Approximate values from a learned model for materials that may not exist (not calculations):

formula	space group	functional	Debye temperature ΘD based on the mean phonon frequency ⟨ω⟩ [K]
ZnGa3Co3Pt	Pm-3m	ML-r2SCAN	330